# Approximate values from a learned model for known or invented materials

ML-r2SCAN+rVV10 gives Bi<sub>4</sub>Sn<sub>6</sub>Ga<sub>2</sub>Te<sub>3</sub>S<sub>9</sub> (space group #71) a ρ<sub>0λ</sub> along the best axis of 69 ×10⁻¹⁶ Ω m².
ML-r²SCAN gives Rh<sub>3</sub>Ir<sub>5</sub>Ni<sub>4</sub>Mg<sub>6</sub>Ba<sub>3</sub> (space group #123) a ρ<sub>0λ</sub> along the best axis of 15.3 ×10⁻¹⁶ Ω m².
ML-r²SCAN predicts that Pd<sub>5</sub>Co (space group #155) has a ρ<sub>0λ</sub> along the best axis of 8.8 ×10⁻¹⁶ Ω m².
ML-r²SCAN predicts that CrBaTe<sub>3</sub> (space group #8) has a ρ<sub>0λ</sub> along the best axis of 31.0 ×10⁻¹⁶ Ω m².
ML-r²SCAN predicts that MnAgPF (space group #129) has a ρ<sub>0λ</sub> along the best axis of 18.2 ×10⁻¹⁶ Ω m².
ML-r2SCAN+U+rVV10 predicts that V<sub>2</sub>InCl<sub>6</sub> (space group #162) has a ρ<sub>0λ</sub> along the best axis of 113 ×10⁻¹⁶ Ω m².
ML-r²SCAN gives AuPt<sub>3</sub>Y<sub>4</sub> (space group #25) a ρ<sub>0λ</sub> along the best axis of 10.6 ×10⁻¹⁶ Ω m².
ML-r²SCAN gives In<sub>2</sub>ThB<sub>2</sub>C (space group #139) a ρ<sub>0λ</sub> along the best axis of 14.5 ×10⁻¹⁶ Ω m².
ML-r²SCAN gives Al<sub>8</sub>Fe<sub>4</sub>La (space group #139) a ρ<sub>0λ</sub> along the best axis of 15.0 ×10⁻¹⁶ Ω m².
ML-r²SCAN gives Co<sub>2</sub>La<sub>3</sub>Si<sub>7</sub> (space group #65) a ρ<sub>0λ</sub> along the best axis of 13.4 ×10⁻¹⁶ Ω m².
ML-r²SCAN gives Cu<sub>2</sub>ZrY (space group #11) a ρ<sub>0λ</sub> along the best axis of 17.4 ×10⁻¹⁶ Ω m².
ML-r²SCAN gives SrNb<sub>5</sub>Sb<sub>4</sub>Au<sub>4</sub>O<sub>7</sub> (space group #187) a ρ<sub>0λ</sub> along the best axis of 19.8 ×10⁻¹⁶ Ω m².
ML-r²SCAN gives Zn<sub>2</sub>Ir<sub>5</sub>GeB<sub>2</sub> (space group #127) a ρ<sub>0λ</sub> along the best axis of 18.1 ×10⁻¹⁶ Ω m².
ML-r²SCAN predicts that SnRh<sub>4</sub>As<sub>3</sub> (space group #44) has a ρ<sub>0λ</sub> along the best axis of 17.3 ×10⁻¹⁶ Ω m².
ML-r²SCAN predicts that Ni<sub>6</sub>NdCa (space group #6) has a ρ<sub>0λ</sub> along the best axis of 15.6 ×10⁻¹⁶ Ω m².
ML-r2SCAN+rVV10 gives TiMoSn (space group Cmcm) a ρ<sub>0λ</sub> along the best axis of 17.6 ×10⁻¹⁶ Ω m².
ML-r²SCAN predicts that Ru<sub>5</sub>Ni<sub>14</sub>Cu<sub>21</sub>Ga<sub>14</sub>Ta<sub>3</sub> (space group #12) has a ρ<sub>0λ</sub> along the best axis of 12.4 ×10⁻¹⁶ Ω m².
ML-r²SCAN predicts that Sr3Pt7Ag2 (space group Cmce) has a ρ<sub>0λ</sub> along the best axis of 18.8 ×10⁻¹⁶ Ω m².
ML-r²SCAN predicts that CaYGe2 (space group Cmcm) has a ρ<sub>0λ</sub> along the best axis of 18.3 ×10⁻¹⁶ Ω m².
ML-r²SCAN gives Si<sub>4</sub>CSb<sub>2</sub> (space group #139) a ρ<sub>0λ</sub> along the best axis of 28.5 ×10⁻¹⁶ Ω m².
ML-r²SCAN predicts that PtNi<sub>6</sub>CoZn<sub>4</sub>Y<sub>4</sub> (space group #166) has a ρ<sub>0λ</sub> along the best axis of 15.7 ×10⁻¹⁶ Ω m².
ML-r²SCAN gives SnTa<sub>4</sub>Sb<sub>2</sub> (space group #140) a ρ<sub>0λ</sub> along the best axis of 16.1 ×10⁻¹⁶ Ω m².
ML-r²SCAN gives VFeRu (space group P-3m1) a ρ<sub>0λ</sub> along the best axis of 11.4 ×10⁻¹⁶ Ω m².
ML-r2SCAN+rVV10 gives InBa<sub>2</sub>Se<sub>4</sub> (space group #11) a ρ<sub>0λ</sub> along the best axis of 24.2 ×10⁻¹⁶ Ω m².